Surrogate-model predictions

diamond cubic Si, Li atom at an interstitial site beside Pd on the Si site by ML-estimated HSE06 → binding energy of the pair in charge state +1 0.32 eV
wurtzite GaN, interstitial Co directly beside the Sc_Ga substitutional defect by ML-predicted HSE06 → pair binding energy for a Fermi level at mid-gap 0.27 eV
monoclinic HfO2, In on Hf's site next to interstitial O by surrogate HSE06 → binding energy for E_F pinned at the host's own trapped hole's level 0.45 eV
zinc-blende GaAs, complex of substitutional Al on the Ga site and C occupying one As site at nearest-neighbour separation by ML-HSE06 → binding energy (positive if they attract) (Fermi level at the valence band's top) 0.07 eV
bixbyite In2O3 (space group Ia-3), empty In lattice site and Hf on the In sublattice side by side by ML-estimated HSE06 → binding energy of the pair in charge state -2 1.51 eV
hexagonal GeO2, complex of substitutional As on the O sublattice and Ti replacing a Ge atom by surrogate HSE06 → neutral-state association energy 0.18 eV
beta-Si3N4, nearest-neighbor pair of Zn on the Si site and Zn in place of one Si atom by estimated HSE06 → binding energy, neutral complex from neutral partners 0.76 eV
zinc-blende InP, Nb on In's site next to P on In's site by surrogate HSE06 → binding energy of the 0 complex 0.48 eV
molybdenite (MoS2) (space group P63/mmc), Si-on-S substitution immediately neighbouring one O atom in an interstitial position by ML-predicted HSE06 → binding energy of the pair in charge state -1 0.5 eV
wurtzite AlN, As_N substitutional defect next to Fe substituting for Al by surrogate HSE06 → E_B (neutral) 0.54 eV
theta-Al2O3, complex of Si on the Al sublattice and a single Zr atom replacing Al at nearest-neighbour separation by ML-HSE06 → binding energy with pair and constituents neutral 1.35 eV
BN (space group P63/mmc), substitutional Se on the N sublattice diffusing with a N vacancy in the +2 charge state, hexagonal by ML-r2SCAN → rate-limiting migration barrier 4.35 eV